At the ML-r2SCAN+rVV10 level, amorphous Si66Zr23Al11 oxynitride with 48% N (remark: a learned potential made the glass) shows a Young's modulus E of 149 GPa.
At the ML-r2SCAN+rVV10 level, BC:H glass (31 at.% B, 64 at.% C and 5 at.% H, density 2.493 g/cm³) (remark: a learned potential made the glass) shows a Young's modulus E of 338 GPa.
At the ML-r2SCAN+rVV10 level, Zn18Bi10.5Zr8.8In4.6O58.2 glass (remark: a learned potential made the glass) shows a Young's modulus E of 79 GPa.
At the ML-r2SCAN+rVV10 level, Si–Zr–B–O–N glass (24.1 at.% Si, 11.5 at.% Zr, 5.3 at.% B, 18.9 at.% O and 40.2 at.% N) (remark: a learned potential made the glass) shows a Young's modulus E of 156 GPa.
According to ML-r2SCAN+rVV10, W21.4Mg3.8Ti2.2O72.5 glass (remark: a learned potential made the glass) has a Young's modulus E of 43 GPa.
At the ML-r2SCAN+rVV10 level, SnGeTe glass (atomic ratio Sn:Ge:Te = 5:22:73) (remark: a learned potential made the glass) shows a Young's modulus E of 21 GPa.
At the ML-DFT-r2SCAN level, amorphous Co70Ni18Hf12 (remark: a learned potential made the glass; the modulus is about 15% above a fully relaxed glass's) shows a Young's modulus E of 149 GPa.
According to ML-r2SCAN+rVV10, amorphous Ta52Fe31Ti17 oxide (remark: a learned potential made the glass) has a Young's modulus E of 94 GPa.
At the ML-r2SCAN+rVV10 level, amorphous Si58Ge32W10 oxynitride with 45% N (remark: a learned potential made the glass) shows a Young's modulus E of 123 GPa.
According to ML-r2SCAN+rVV10, amorphous Si64La31B5 oxide (remark: a learned potential made the glass) has a Young's modulus E of 68 GPa.
At the ML-r2SCAN+rVV10 level, In25.6Sn12O62.4 glass (remark: a learned potential made the glass) shows a Young's modulus E of 114 GPa.
According to ML-r2SCAN+rVV10, B–Si–Al–O–N glass (20.5 at.% B, 14.6 at.% Si, 7.7 at.% Al, 28.6 at.% O and 28.6 at.% N) (remark: a learned potential made the glass) has a Young's modulus E of 118 GPa.
At the ML-r2SCAN+rVV10 level, Al23.2La16.8O60 glass (remark: a learned potential made the glass) shows a Young's modulus E of 98 GPa.
According to ML-r2SCAN+rVV10, NiBNH glass (atomic ratio Ni:B:N:H = 8:32:11:49, density 1.741 g/cm³) (remark: a learned potential made the glass) has a Young's modulus E of 86 GPa.
At the ML-r2SCAN+rVV10 level, amorphous Ba74Al26 oxynitride with 43% N (remark: a learned potential made the glass) shows a Young's modulus E of 44 GPa.
According to ML-r2SCAN+rVV10, Si15.2Al14Mg9.7O61.1 glass (remark: a learned potential made the glass) has a Young's modulus E of 102 GPa.
At the ML-r2SCAN+rVV10 level, amorphous Sb45As10Te45 (remark: a learned potential made the glass) shows a Young's modulus E of 23 GPa.
At the ML-r2SCAN+rVV10 level, GeTeS glass (atomic ratio Ge:Te:S = 4:49:47) (remark: a learned potential made the glass) shows a Young's modulus E of 17 GPa.
At the ML-r2SCAN+rVV10 level, amorphous Zn40B25S22Ti13 oxide (remark: a learned potential made the glass) shows a Young's modulus E of 63 GPa.
According to ML-DFT-r2SCAN, FeHfSiB glass (atomic ratio Fe:Hf:Si:B = 74:3:16:7) (remark: a learned potential made the glass; the modulus is about 15% above a fully relaxed glass's) has a Young's modulus E of 157 GPa.
At the ML-r2SCAN+rVV10 level, Si18.5B11.6Al6.2O63.7 glass (remark: a learned potential made the glass) shows a Young's modulus E of 55 GPa.
According to ML-DFT-r2SCAN, FeHfB glass (atomic ratio Fe:Hf:B = 62:10:28) (remark: a learned potential made the glass; the modulus is about 15% above a fully relaxed glass's) has a Young's modulus E of 181 GPa.
At the ML-DFT-r2SCAN level, TiFeYB glass (atomic ratio Ti:Fe:Y:B = 74:13:7:6) (remark: a learned potential made the glass; the modulus is about 15% above a fully relaxed glass's) shows a Young's modulus E of 84 GPa.
At the ML-r2SCAN+rVV10 level, amorphous C57Si31H12 at 2.279 g/cm³ (remark: a learned potential made the glass) shows a Young's modulus E of 177 GPa.